Approximate values from a learned model (not calculations):

Calculations on the magnesium arsenide MgAs2 (#92) with ML-r2SCAN+rVV10 yield a shear modulus G of 18.9 GPa.
Calculations on the manganese zinc molybdenum oxide MnZnMo4O8 (#216) with ML-r2SCAN+U yield a shear modulus G of 45.4 GPa.
With ML-r²SCAN, we obtain for the lithium silver indium sulfide LiAgIn2S4 (#31) a shear modulus G of 16.6 GPa.
Calculations on TiZrSr4Si2O12 (#154) with ML-r²SCAN yield a shear modulus G of 77 GPa.
Calculations on SrMo3F20 (P-1) with ML-r2SCAN+U+rVV10 yield a shear modulus G of 9.2 GPa.
With ML-r²SCAN, we obtain for V4GeSi3As4 (Pmm2) a shear modulus G of 121 GPa.
With ML-r2SCAN+U, we obtain for the cobalt palladium fluoride Co2PdF8 (#42) a shear modulus G of 30.7 GPa.
With ML-r²SCAN, we obtain for the yttrium gold arsenide Y3Au7As4 (#12) a shear modulus G of 27.3 GPa.
Calculations on Mo(PO4)2 (P-3m1) with ML-r2SCAN+rVV10 yield a shear modulus G of 38.5 GPa.
With ML-r²SCAN, we obtain for TaRuAl (Pmma) a shear modulus G of 108 GPa.
Calculations on Y2Mg16Sn intermetallic (#44) with ML-r²SCAN yield a shear modulus G of 28.7 GPa.
Calculations on Ni2In2Ga intermetallic (#71) with ML-r²SCAN yield a shear modulus G of 51 GPa.
Calculations on Ca3Au2Ga3 intermetallic (#62) with ML-r²SCAN yield a shear modulus G of 26.1 GPa.
Calculations on C17H15ClO3S (#2) with ML-r2SCAN+D4 yield a shear modulus G of 4.84 GPa.
With ML-r²SCAN, we obtain for NdLu3Ir8 (R3m) a shear modulus G of 87 GPa.
Calculations on Ag3Zn2Ga (P-3m1) with ML-r2SCAN+rVV10 yield a shear modulus G of 23.8 GPa.
With ML-r2SCAN+rVV10, we obtain for GaTlGeF6 (#5) a shear modulus G of 9.5 GPa.
With ML-r2SCAN+U+rVV10, we obtain for the bismuth strontium sulfide Bi2SrS4 (#91) a shear modulus G of 17.6 GPa.
With ML-r²SCAN, we obtain for Y5Au4Cu (P4/mmm) a shear modulus G of 35.7 GPa.
With ML-r2SCAN+rVV10, we obtain for Hg2AlSbCl4 (Pbcn) a shear modulus G of 6.9 GPa.
Calculations on Ca4PdAg3 (P4/mmm) with ML-r²SCAN yield a shear modulus G of 19.2 GPa.
With ML-r2SCAN+U, we obtain for Rh2Co2VRb2O9 (#143) a shear modulus G of 26.5 GPa.
With ML-GGA-PBEsol, we obtain for Ge3BeAl2 (#141) a shear modulus G of 37.9 GPa.
With ML-r2SCAN+rVV10, we obtain for Li7Ag2Ir3 intermetallic (#185) a shear modulus G of 29.8 GPa.
With ML-HSE06, we obtain for the nickel vanadium oxide Ni7VO8 (#225) a shear modulus G of 100 GPa.
Calculations on ThBV2 (#139) with ML-r²SCAN yield a shear modulus G of 46.1 GPa.
Calculations on Fe2HfAsP (#107) with ML-r²SCAN yield a shear modulus G of 87 GPa.
Calculations on TeWO4 (#44) with ML-r2SCAN+U+rVV10 yield a shear modulus G of 47.6 GPa.
With ML-GGA-PBEsol, we obtain for Sc8Be4FeNi3 (Fmmm) a shear modulus G of 41.2 GPa.
With ML-r2SCAN+U, we obtain for CsFe2(HPO4)(PO4) (P-1) a shear modulus G of 22.5 GPa.
With ML-r²SCAN, we obtain for Ti24Co6Ni3B2Pd (#12) a shear modulus G of 62 GPa.
Calculations on LaRhSn5 intermetallic (#123) with ML-r²SCAN yield a shear modulus G of 30.7 GPa.